Estimated by a model fitted to DFT

ML-predicted r2SCAN+rVV10 run on FeF2 (101) with a Te2SO7 (110) overlayer finished: work of separation = 0.9 J/m²
ML-predicted r2SCAN+rVV10 run on CuAl (10-1) with a MnGa (001) overlayer finished: work of separation = 3.2 J/m²
ML-predicted r2SCAN+rVV10 run on P3121 IrGe4(0001) on P6/mmm BaAg5(11-21) finished: work of separation = 1.8 J/m²
ML-predicted r2SCAN+rVV10 run on CaS (100) with a Mo2N (001) overlayer (remark: this method failed a lab check: work of separation) finished: work of separation = 1 J/m²
ML-predicted r2SCAN+rVV10 run on Sr(001) on LaInO3(001) (orthorhombic perovskite structure) (remark: this method failed a lab check: a work of adhesion's change between two substrates) finished: work of separation = 1.8 J/m²
ML-predicted r2SCAN+rVV10 run on Fddd SrN6(011) on P-3m1 La2O2Se(01-11) finished: work of separation = 0.4 J/m²
ML-predicted r2SCAN+rVV10 run on NbAs (001) with a Ti (0001) overlayer finished: work of separation = 4.8 J/m²
ML-predicted r2SCAN+rVV10 run on Im-3m Cs(110) on Fd-3m La2Zr2O7(110) (remark: this method failed a lab check: work of separation) finished: work of separation = 0.3 J/m²
ML-predicted r2SCAN+rVV10 run on FeAl6 (001) with a Gd2BiO2 (101) overlayer finished: work of separation = 1.5 J/m²
ML-predicted r2SCAN+rVV10 run on ScRh3 (111) with a MnPt (101) overlayer finished: work of separation = 4.3 J/m²
ML-predicted r2SCAN+rVV10 run on Na3P (0001) with a GaSb (111)B overlayer finished: work of separation = 1.1 J/m²
ML-predicted r2SCAN+rVV10 run on F-43m SiGe(110) on R-3 SbI3(01-12) finished: work of separation = 0.7 J/m²
ML-predicted r2SCAN+rVV10 run on ScGe (111) with a Pd (100) overlayer finished: work of separation = 3.9 J/m²
ML-predicted r2SCAN+rVV10 run on PdAs2 (110) with a VN (100) overlayer finished: work of separation = 1.2 J/m²
ML-predicted r2SCAN+rVV10 run on CuGaS2 (101) with a SrCO3 (001) overlayer finished: work of separation = 0.5 J/m²
ML-predicted r2SCAN+rVV10 run on NiSi2 (111) with a LaZn5 (10-10) overlayer finished: work of separation = 2.4 J/m²
ML-predicted r2SCAN+rVV10 run on SrGd2O4 (001) with a RuSi (100) overlayer finished: work of separation = 1.5 J/m²
ML-predicted r2SCAN+rVV10 run on HfRu (100) with a HoTl (100) overlayer finished: work of separation = 4 J/m²
ML-predicted r2SCAN+rVV10 run on BaWO4 (001) with an orthorhombic SrZrO3 (010) overlayer finished: work of separation = 1.4 J/m²
ML-predicted r2SCAN+rVV10 run on SiC (100) (F-43m) with a CsF (100) overlayer finished: work of separation = 1.3 J/m²
ML-predicted r2SCAN+rVV10 run on AlTi4N3 (0001) with a NiAl (111) overlayer finished: work of separation = 4.6 J/m²
ML-predicted r2SCAN+rVV10 run on ZnO (10-10) with a TlInSe2 (100) overlayer finished: work of separation = 0.5 J/m²
ML-predicted r2SCAN+rVV10 run on RuAl2 (001) with a CoSn2 (110) overlayer (remark: this method failed a lab check: work of separation) finished: work of separation = 2.4 J/m²
ML-predicted r2SCAN+rVV10 run on Zn (0001) with a Sc5Si3 (0001) overlayer finished: work of separation = 2.3 J/m²